# Surrogate-model predictions for possibly hypothetical materials

[ML-HSE06] cubic Na₃PoF (Pm3̄m, No. 221), (110) face, from the bulk band edges: ionization potential = 3.20 eV
[an ML model of a dielectric-dependent hybrid + SOC] Ba0.5Ca0.5HfO3/Sr0.5Pb0.5Sn0.25Ti0.75O3 on BaTiO3(001) (remark: this method failed a lab check): hole barrier from the first layer into the second = -1.28 eV
[ML-r2SCAN+rVV10] 1T-TaSe₂/monolayer α-In₂Se₃ (tetrahedral In down) junction: unrelaxed work of separation = 0.25 J/m²
[ML-r2SCAN+rVV10 with HSE06 band edges] orthorhombic SrSnO₃(010) on top of cubic LiF(100): valence offset (film less substrate) = 2.90 eV
[ML-r2SCAN] Mn3CoAs2 (P-4m2): plasma frequency = 2.20 eV
[ML-r2SCAN] ZnSe(001)–VPt₂ interface: interface energy = 1.37 J/m²
[ML-HSE06] AgMg2AlSe4 (Cm), Al on Mg's site (remark: further charges may be stable): transition level above valence band (+1/0) = 1.78 eV
[ML-r2SCAN] monoclinic Y₄Pd₂Ga₅ intermetallic (P2/m, No. 10), (011) face: work function = 3.67 eV
[ML-HSE06 + SOC] In0.6875Ga0.3125As0.25P0.75/AlSb on In0.125Al0.875Sb(110) (remark: this method failed a lab check): electron barrier from the first layer into the second = 1.47 eV
[ML-HSE06] Hf4Pd3Cu (Pmma): predicted band gap = 0.00 eV
[ML-r2SCAN+rVV10] cubic Ba₃SnO(100) deposited on cubic SiC₂N₄(100) (remark: this method failed a lab check): work of separation = 1.74 J/m²
[ML-r2SCAN] monoclinic EuGa₂Sn₂ intermetallic (P2₁/c, No. 14), (010) face: work function = 3.98 eV
[ML-r2SCAN+rVV10 with HSE06 band edges] Co(0001) on MgCO3(10−14) (calcite structure): electron barrier = 2.74 eV
[ML-r2SCAN+rVV10 with HSE06 band edges] triclinic FeLi₂GeTe₂Se₃ (P1̄, No. 2), Al_Ge, at the allowed chemical potentials that minimize its formation energy (remark: further charges may be stable): formation energy with Fermi level in mid gap = 0.42 eV
[ML-r2SCAN] tetragonal B₂O₂S (I4₁/amd, No. 141), (001) face: surface energy = 0.20 J/m2
[ML-r2SCAN] rhombohedral NbTlRb₃O₃F₃ (R3c, No. 161): electronic permittivity by r2SCAN = 2.86
[an ML model of a learned potential] amorphous Al₀.₅₇Ta₀.₃₃Sc₀.₁O₁.₈₃: density = 5.03 g/cm³
[ML-r2SCAN+rVV10] orthorhombic AlGaN₂(100) [wurtzite (11-20)] deposited on orthorhombic Si₂N₂O(110) (remark: this method failed a lab check): work of separation = 3.54 J/m²
[ML-r2SCAN] tetragonal Cu₂Si₂Ag₅Ge₅ (I4mm, No. 107): formation energy = 0.16 eV/atom
[ML-r2SCAN with HSE06 band edges] monoclinic C₁₃H₂₄OS₂ (P2₁, No. 4), V_S, at the allowed chemical potentials that minimize its formation energy (remark: further charges may be stable): formation energy with Fermi level in mid gap = 1.21 eV
[ML-HSE06 on a learned potential's paths] orthorhombic scandium tungsten sulfide (Sc₂WS₆) (Aea2, No. 41), vacancy-mediated sulfur self-diffusion, ion charge: -2, path: the easiest: migration barrier = 1.05 eV
[ML-r2SCAN+rVV10, without spin-orbit coupling, averaged at 300 K, over all directions] CsGeSe2 (C2/m): mean hole mass = 1.58 mₑ
[ML-r2SCAN+rVV10] TaNbMo2S8 (Pmm2): plasma frequency = 1.62 eV
[ML-r2SCAN+rVV10] TlAgICl (P3m1): hole mass = 1.24 m_e